Output of a DFT surrogate for real and hypothetical materials

At the ML-r2SCAN+rVV10 with HSE06 band edges level, the Ca$_{2}$V$_{2}$O$_{7}$(001)/AgAlS$_{2}$(101) heterojunction shows a VBO (film − the substrate) of -2.68 eV.
According to ML-r2SCAN+rVV10 with HSE06 band edges, the AgScO$_{2}$(0001)/Zr$_{3}$GeO$_{8}$(101) heterojunction has a VBO (film − the substrate) of 1.79 eV.
According to ML-r2SCAN+rVV10 with HSE06 band edges, the PdS(110)/BP(110) heterojunction has a VBO (film − the substrate) of -0.27 eV.
At the ML-r2SCAN+rVV10 with HSE06 band edges level, the CsS(011)/triclinic HfZrO$_{4}$(101) [baddeleyite (-101)] heterojunction shows a VBO (film − the substrate) of 2.20 eV.
According to ML-r2SCAN+rVV10 with HSE06 band edges, I41/a CaWO4(112) on Pmna PdP2O6(010) has a VBO (film − the substrate) of 0.18 eV.
At the ML-r2SCAN+rVV10 with HSE06 band edges level, Fm-3m SrF2(111) on Cmcm Ta3N5(001) shows a VBO (film − the substrate) of -4.76 eV.
At the ML-r2SCAN+rVV10 with HSE06 band edges level, the Sr$_{3}$GeO(010)/WSe$_{2}$(0001) heterojunction shows a VBO (film − the substrate) of 1.23 eV.
At the ML-r2SCAN+rVV10 with HSE06 band edges level, the MnS(100)/InGaSb$_{2}$(100) [zincblende (110)] heterojunction shows a VBO (film − the substrate) of -0.92 eV.
According to ML-r2SCAN+rVV10 with HSE06 band edges, the Ba$_{3}$GeO(010)/InSe(0001) [P6$_{3}$/mmc] heterojunction has a VBO (film − the substrate) of 1.16 eV.
At the ML-r2SCAN+rVV10 with HSE06 band edges level, Pbam Pb3O4(100) on Immm CsS(011) shows a VBO (film − the substrate) of -1.26 eV.
At the ML-r2SCAN+rVV10 with HSE06 band edges level, the SrCaSn(001)/SrTiO$_{3}$(100) heterojunction, fit 2 shows a VBO (film − the substrate) of 3.35 eV.
According to ML-r2SCAN+rVV10 with HSE06 band edges, the Ca$_{3}$PN(110)/cubic Sn(100) heterojunction, fit 2 has a VBO (film − the substrate) of -0.32 eV.
At the ML-r2SCAN+rVV10 with HSE06 band edges level, the ZrS$_{2}$(0001)/YScO$_{3}$(001) heterojunction, fit 2 shows a VBO (film − the substrate) of -0.01 eV.
At the ML-r2SCAN+rVV10 with HSE06 band edges level, the ZnRh$_{2}$O$_{4}$(111)/CsF(100) heterojunction shows a VBO (film − the substrate) of 3.10 eV.
According to ML-r2SCAN+rVV10 with HSE06 band edges, the BaTe(100)/hexagonal BN(0001) heterojunction has a VBO (film − the substrate) of 2.43 eV.
At the ML-r2SCAN+rVV10 with HSE06 band edges level, the Ca$_{2}$V$_{2}$O$_{7}$(100)/GeSe(100) heterojunction shows a VBO (film − the substrate) of -3.59 eV.
At the ML-r2SCAN+rVV10 with HSE06 band edges level, the Ge(100)/TiS$_{2}$(0001) heterojunction shows a VBO (film − the substrate) of 0.20 eV.
At the ML-r2SCAN+rVV10 with HSE06 band edges level, the AlInAs$_{2}$(001) [zincblende (100)]/Cu$_{2}$ZnGeSe$_{4}$(001) heterojunction shows a VBO (film − the substrate) of 0.40 eV.
At the ML-r2SCAN+rVV10 with HSE06 band edges level, the CaTiO$_{3}$(100)/Sn$_{3}$O$_{4}$(100) [Pbam] heterojunction shows a VBO (film − the substrate) of -2.13 eV.
According to ML-r2SCAN+rVV10 with HSE06 band edges, the Si$_{3}$Ge(112) [diamond structure (110)]/InGaAs$_{2}$(112) [zincblende (110)] heterojunction has a VBO (film − the substrate) of 0.11 eV.
At the ML-r2SCAN+rVV10 with HSE06 band edges level, the ZnSiAs$_{2}$(110)/CsH(100) heterojunction shows a VBO (film − the substrate) of -0.59 eV.
At the ML-r2SCAN+rVV10 with HSE06 band edges level, the MgWO$_{4}$(010)/cubic ZnS(110) heterojunction shows a VBO (film − the substrate) of -1.90 eV.
At the ML-r2SCAN+rVV10 with HSE06 band edges level, the Cu$_{3}$NbSe$_{4}$(100)/MgSe$_{2}$(100) heterojunction shows a VBO (film − the substrate) of 0.21 eV.
According to ML-r2SCAN+rVV10 with HSE06 band edges, the AlP(100)/ZnIn$_{2}$Te$_{4}$(100) heterojunction, fit 2 has a VBO (film − the substrate) of -1.01 eV.